Learned estimates of DFT results for possibly hypothetical materials

When triclinic Co4Te3AsRu4S6O18 (P-1, triclinic) is calculated with ML-r2SCAN+U, the vibrational free energy (50 K) is 65.6 meV/atom.